Ba3Sc(PO4)4 [Pm] | ML-r2SCAN+U and HSE06 | static dielectric constant: 11
Al$_8$BeZn$_3$O$_{16}$ [P6$_3$mc] | ML-r²SCAN | hole mass: 4 m_e